Surrogate-model predictions for real and hypothetical materials (not calculations):

ML-r²SCAN run on orthorhombic AlTa2Lu2N3 in #66, Al_Lu–Lu_Al double antisite, charge: 0 finished: formation energy of a close antisite pair = 3.65 eV
ML-r²SCAN run on monoclinic MoO2 (molybdenum(IV) oxide) in #9, (100) face, from the bulk band edges finished: IP = 5.24 eV